Estimates, from a fitted model

# ML-estimated average atomic volume [Å³]; ML-estimated room-temperature thermal conductivity [W/(m K)]; ML-estimated energy of formation [eV atom⁻¹]; ML-estimated Debye temperature θ_D [kelvin]
Mn2SiC10Br2O10: 18.0 3.34 -0.93 266
strontium zinc platinum oxide (Sr2ZnPt2O7): 12.8 2.15 -1.77 338
Ba4Cu(ZrN2)4F2: 16.2 2.40 -1.83 369
As4GdO12Rb: 15.0 2.73 -1.96 331
FeSn2H6C (P21/c): 11.9 2.00 0.05 279
EuNi2 intermetallic: 16.0 13.3 -0.29 239
AlTeI: 36 1.85 -0.71 136
La3IrCl3: 29 0.88 -1.92 190
ruthenium tantalum oxide (Ru0.92Ta0.08O2): 10.5 14.9 -1.25 544
C5Na8V2O7Pd2: 14.8 2.44 -1.26 329
Li2VO2F3: 11.2 2.50 -2.81 436
NaMg2Pd intermetallic: 20 80 -0.34 266
InTeIO3: 19.8 1.36 -1.26 194
Ce2AgSbS5: 23 0.78 -1.47 257
Ce3HfZrGe3C2: 20 2.05 -0.81 298
manganese gallium aluminum carbide (Mn3Ga0.25Al0.75C): 11.7 5.5 -0.20 472